# Machine-learning estimates for known or invented materials (not calculations)

Pd5SrSi [I-42d]; ML-r²SCAN; G 40.1 GPa
Mo7Ta16CuO48 [P1]; ML-r2SCAN+U; G 81 GPa